Estimates for ideal, clean interfaces

Task: estimate the ML-r2SCAN+rVV10 result for Pm-3m ThTe(110) on P63/mmc CuScO2(10-10) (remark: this method failed a lab check: work of separation).
Answer: work of separation 1.4 J/m²

Q: What does ML-r2SCAN+rVV10 give for Sb(0001) [R-3m] on SrPd₅(10-10) [P6/mmm]?
A: The work of separation is 2.3 J/m².

Task: estimate the ML-r2SCAN+rVV10 result for R-3 BaSnF6(11-20) on R-3m Cs2O(0001).
Answer: work of separation 0.5 J/m²

Q: What does ML-r2SCAN+rVV10 give for the Ta(110)–SrO(001) interface (remark: this method failed a lab check: a work of adhesion's change between two substrates)?
A: The work of separation is 1.3 J/m².

Task: estimate the ML-r2SCAN+rVV10 result for the V(110)–SnO₂(101) interface (remark: this method failed a lab check: a work of adhesion's change between two substrates).
Answer: work of separation 5.3 J/m²

Q: What does ML-r2SCAN+rVV10 give for Ru(10-10) [P6₃/mmc] on TlBr(110) [Pm-3m] (remark: this method failed a lab check: work of separation)?
A: The work of separation is 1.3 J/m².

Q: What does ML-r2SCAN+rVV10 give for Bi(0001) [R-3m] on YSe(100) [Fm-3m]?
A: The work of separation is 0.7 J/m².

Task: estimate the ML-r2SCAN+rVV10 result for MgTiO₃(0001) [R-3] on Ge₂Sb₂Te₅(0001) [P-3m1].
Answer: work of separation 0.4 J/m²

Q: What does ML-r2SCAN+rVV10 give for Ge₂Sb₂Te₅(0001) [P-3m1] on DyCl₃(010) [Cmcm]?
A: The work of separation is 0.2 J/m².

Task: estimate the ML-r2SCAN+rVV10 result for the Tl(0001)–Li₃PO₄(110) interface (remark: this method failed a lab check: a work of adhesion's change between two substrates).
Answer: work of separation 0.3 J/m²

Q: What does ML-r2SCAN+rVV10 give for Al(100) [Fm-3m] on Sr₃GeO(010) [Pnma] (remark: this method failed a lab check: work of separation)?
A: The work of separation is 1.2 J/m².

Task: estimate the ML-r2SCAN+rVV10 result for HfIr₃(111) [Pm-3m] on Si₂N₂O(100) [Cmc2₁] (remark: this method failed a lab check: work of separation).
Answer: work of separation 3.4 J/m²